Machine-learning estimates, not calculations

We ran surrogate HSE06 on the Be_Si-N_Si pair in 4H-SiC in P63mc (remark: shallow levels aren't counted) and found that its ε(-1/-2) referenced to the valence band edge is 2.95 eV.
We ran ML-HSE06 on a nearest-neighbor pair of Ti at a Zr site and a Ti_Zr substitution in m-ZrO2 (remark: shallow levels aren't counted) and found that its thermodynamic charge transition level (+1/0) from the valence band is 0.45 eV.